Estimates, from a fitted model

# ML-estimated bandgap [electron volts]; ML-estimated highest optical mode frequency [cm⁻¹]
NaS1.96Se0.04 | 2.4 478
Cs0.3K2.7Ta2AsS11 | 2.2 503
MgN4 | 5.1 2327
BaPrAgS3 [No. 62] | 2.4 270
Si3.8Ge0.2P3 | 1.4 533
Sr2InAsO6 | 3.9 816
Cu0.5GePb1.75S3.96Se0.04 | 1.5 431
Si1.94Ge0.06N3H | 6.0 1792
Al2InSb3 | 1.4 319
Cd0.15Hg0.85Se | 0.55 188
EuTeAuF | 1.4 231
Cu0.76InMn0.24Te2 [No. 122] | 1.1 199
CsNdGeSe4 | 2.3 291
RbNdBr3 | 1.4 170
CsPr2CuS3.5Se0.5 | 1.8 318
Cs1.8Rb0.2PtCl6 | 2.1 341